A fitted model's guesses for materials that may not exist (not simulated directly)

crystal & space group & functional & refractive index anisotropy (Δn) \\
\hline
MnO₃₂Y₁₅ & Cm & ML-HSE & 0.10 \\
B₄CuGa₂O₁₀ & P2₁/c & ML-HSE & 0.07 \\